These calculated values have been blurred a little, so none is exact

One In atom in place of a host Hf atom and Nb substituting for Hf side by side in monoclinic HfO2 was studied in approximate HSE06, where its binding energy of the complex formed via In_Hf(0) + Nb_Hf(+1) → In_Hf–Nb_Hf(+1) equals 0.17 eV.